Output of a DFT surrogate for real and hypothetical materials.

- CCe<sub>2</sub>Ni<sub>2</sub>P<sub>2</sub> [I4/mmm]: ML-r2SCAN+rVV10 largest spin moment within a sphere 0.7 μB
- Mo4OsSi3 [I4/mcm]: ML-DFT-r2SCAN largest spin moment within a sphere 0.5 μB
- Mn<sub>2</sub>VZn [Fm-3m]: ML-DFT-r2SCAN largest spin moment within a sphere 3.3 μB
- CaF<sub>6</sub>MnZn [P-31c]: ML-r2SCAN+U largest spin moment within a sphere 4.3 μB
- NbVPd4 [C2/m]: ML-DFT-r2SCAN largest spin moment within a sphere 1.7 μB
- CaLa<sub>2</sub>MnO<sub>6</sub> [R-3]: ML-r2SCAN+U largest spin moment within a sphere 2.6 μB
- Co<sub>4</sub>CuMgMnSc [P4/mmm]: ML-DFT-r2SCAN largest spin moment within a sphere 3.0 μB
- Ba2PbMoO8 [Cmmm]: ML-r2SCAN+U largest spin moment within a sphere 0.6 μB
- FeIrMo<sub>2</sub> [Cmmm]: ML-DFT-r2SCAN largest spin moment within a sphere 2.8 μB
- B<sub>2</sub>MnO<sub>16</sub>S<sub>4</sub> [P2<sub>1</sub>/c]: ML-r2SCAN+U largest spin moment within a sphere 4.3 μB
- CuCrP2O7 [P21/c]: ML-r2SCAN+U largest spin moment within a sphere 2.5 μB
- NbRu<sub>2</sub>Zr<sub>5</sub> [P-4m2]: ML-DFT-r2SCAN largest spin moment within a sphere 0.3 μB
- GdInMg<sub>8</sub>Se<sub>8</sub>Te<sub>2</sub> [I-4]: ML-DFT-r2SCAN largest spin moment within a sphere 7.0 μB
- Al<sub>2</sub>As<sub>2</sub>MnSbSn<sub>2</sub>Zr<sub>12</sub> [Pmmm]: ML-DFT-r2SCAN largest spin moment within a sphere 3.3 μB
- B<sub>2</sub>Eu<sub>2</sub>MnO<sub>6</sub> [C2/m]: ML-r2SCAN+U largest spin moment within a sphere 6.5 μB
- AuSnU [P6<sub>3</sub>/mmc]: ML-DFT-r2SCAN largest spin moment within a sphere 2.8 μB
- CrFr<sub>3</sub>O<sub>8</sub>P<sub>2</sub> [C2/m]: ML-r2SCAN+U largest spin moment within a sphere 2.5 μB
- BaMnNa<sub>2</sub>O<sub>8</sub>Ti<sub>2</sub> [P-3m1]: ML-r2SCAN+U largest spin moment within a sphere 2.6 μB
- CaMg<sub>14</sub>O<sub>16</sub>V [Pmmm]: ML-r2SCAN+U largest spin moment within a sphere 2.2 μB
- NiTaY [P4/nmm]: ML-DFT-r2SCAN largest spin moment within a sphere 0.2 μB
- FeMo3S6 [P6322]: ML-DFT-r2SCAN largest spin moment within a sphere 3.4 μB
- CrO<sub>6</sub>PoSb [P4<sub>2</sub>nm]: ML-r2SCAN+U largest spin moment within a sphere 2.5 μB
- Mn [Cmcm]: ML-DFT-r2SCAN largest spin moment within a sphere 3.8 μB
- Tl2AcNp3Se12 [C2/m]: ML-r2SCAN+U largest spin moment within a sphere 3.1 μB
- CuHf<sub>3</sub>In<sub>3</sub>O<sub>2</sub>Ti<sub>9</sub> [P-3m1]: ML-DFT-r2SCAN largest spin moment within a sphere 0.5 μB
- Fe3(O2)4(SbO4)2 [C2/m]: ML-r2SCAN+U largest spin moment within a sphere 3.6 μB
- In3Fe3Rh34W2 [Pm-3n]: ML-DFT-r2SCAN largest spin moment within a sphere 3.5 μB
- Mn(HSeO4)2 [P21/c]: ML-r2SCAN+U largest spin moment within a sphere 4.2 μB
- Mg8Cu3NiO12 [P-1]: ML-r2SCAN+U largest spin moment within a sphere 1.7 μB
- Mn<sub>2</sub>S<sub>3</sub>Zn [Fd-3m]: ML-DFT-r2SCAN largest spin moment within a sphere 4.3 μB
- Ga<sub>2</sub>MnMo<sub>4</sub>Zn [P4/mmm]: ML-DFT-r2SCAN largest spin moment within a sphere 3.0 μB
- IrPtU<sub>2</sub>Zr [Amm2]: ML-DFT-r2SCAN largest spin moment within a sphere 2.0 μB